Rough figures, taken from calculations and perturbed at random.

The hole barrier for a film of TaZr on amorphous SiO2 (remark: a learned potential made the glass; doubtful), according to approximate r2SCAN with HSE06 band edges, is about 5.4 eV.
For the hole barrier for hexagonal C(0001)/hexagonal MoTe2(0001) (remark: this method failed a lab check: a barrier's change between two metals on one substrate), the approximate r2SCAN+rVV10 with HSE06 band edges value is about 0.6 eV.
Based on approximate r²SCAN, the vacancy formation energy for Ni migration by the vacancy mechanism in Cu (Fm-3m, fcc, on Cu's site, paired with a vacancy of Cu) is estimated at 0.81 eV.
Using approximate r²SCAN, we find that the migration barrier (along [0 1 0]) for Ni-vacancy-assisted migration of Ni-site Ti in nickel monosilicide (Pnma, orthorhombic) (remark: The lowest form has the vacancy as far from the guest as the definition allows, so they may repel, and be kept together only by the definition) is 1.99 eV.
Entry for migration of the Be interstitial in gallium phosphide (F-43m, zinc-blende, +2 charge state): approximate HSE06 migration barrier (in all three dimensions) = 0.77 eV.
As for a Si-on-Ga substitution next to a H interstitial in CuAu-I ordered GaInAs2 (P-4m2, ordered mixed crystal) (remark: Si_Ga–H_i(+2) can rearrange into a lower defect), the metastable transition level below conduction band (+2/+1) with approximate HSE06 comes out at about 0.01 eV.
The approximate r²SCAN result for the migration barrier (along [0 0 1]) of migration of the Ta interstitial in germanium dioxide (P42/mnm, rutile, +3 charge state) is 3.1 eV.
Approximate r2SCAN+rVV10 with HSE06 band edges puts the hole barrier for Fm-3m ZrN(100) on Pna21 ZnSiN2(010) (remark: this method failed a lab check: a barrier's change between two metals on one substrate) at 2.78 eV.
